tetragonal Tl4HfRb2TeSe6 [P4/n, tetragonal]; ML-DFT-r2SCAN; electronic permittivity by r2SCAN: 7.34
Ca2O2(O2) [C2/m]; ML-r²SCANh; static dielectric constant: 8.5
melt-quenched amorphous B0.42Mg0.31Si0.27O0.55N0.62; ML-r²SCAN+rVV10 (remark: a learned potential made the glass); formation energy: -1.83 eV/atom
tetragonal Cu2AgSbS4 [I-42m, tetragonal], Ge substitutional on Sb, in the growth regime where the defect forms most readily; ML-r²SCAN with HSE06 band edges (remark: further charges may be stable); formation energy with Fermi level in mid gap: 0.23 eV
P-31c Ti6O(0001) on I4/mmm SnF4(001); ML-r²SCAN+rVV10 (remark: this method failed a lab check); work of separation: 4.51 J/m²
tetragonal AuNiTi2 [P4mm, tetragonal], neutral Ni vacancy, Ni-rich limit; ML-DFT-r2SCAN; formation energy: 1.58 eV
cubic YBa2SbO6 [Fm-3m, cubic], W substitutional on Sb; ML-r²SCAN with HSE06 band edges (remark: further charges may be stable); transition level above valence band (0/-1): 4.48 eV
orthorhombic SrGeF6 [Imm2, orthorhombic]; ML-DFT-HSE06; electronic permittivity: 2.08